Surrogate-model predictions for known or invented materials (not calculations).

| compound | space group | case | method | remark | result |
|---|---|---|---|---|---|
| non-crystalline Y2O3-HfO2-TiO2 (molar ratio 31.6:59.2:9.2) | - | - | ML-r²SCAN with HSE06's shift | a learned potential made the glass; this method failed a lab check | estimated optical gap E_opt from Tauc extrapolation 4.61 eV |
| amorphous Hf67Si21Cu12 oxynitride with 28% N | - | - | ML-r²SCAN+rVV10 | a learned potential made the glass | tensile modulus 141 GPa |
| V2O3(SeO4)2 | #15 | Na interstitial defect (Na_i) | ML-HSE06 hybrid DFT | further charges may be stable | (0/+) CTL above the VBM 2.60 eV |
| MnInCoF6 | #149 | (0001) surface, from the bulk band edges | ML-HSE06 hybrid DFT | - | valence band maximum below the vacuum level 6.28 eV |
| NiO2 | P-3m1 | N on O's site | ML-HSE06 hybrid DFT | further charges may be stable | acceptor ionization energy (-/0) 1.55 eV |
| Au-doped Cu at 500 K | - | - | ML-r2SCAN meta-GGA | - | GB segregation free energy -0.33 eV |
| HgCdTe2(100) [zincblende (110)]/AlSb(111)B | - | - | ML-r²SCAN+rVV10 | this method failed a lab check | work of separation per unit area 0.82 J/m² |
| double perovskite Ca2InTaO6 | - | - | ML-r2SCAN meta-GGA | without LO-TO splitting | highest Γ-point phonon frequency 794 cm⁻¹ |